Estimated by a model fitted to DFT

estimated HSE06 run on 3C-SiC, nearest-neighbour configuration of one Ga atom in place of a host C atom and one Sn atom in place of a host Si atom finished: fixed-charge binding energy for Ga_C(-1) + Sn_Si(0) → Ga_C–Sn_Si(-1) = -0.26 eV
surrogate HSE06 run on MgO (Fm-3m), lithium atom occupying a magnesium site beside calcium at a magnesium site (remark: shallow levels aren't counted) finished: +1/0 charge-state transition energy above the VBM = 0.22 eV